## CrTiTaO6 in Pc
ML-r²SCAN+U results
predicted band gap: 2.21 eV

## Sr5P4 in Cmce, #64
ML-r²SCAN+rVV10 results
predicted band gap: 1.07 eV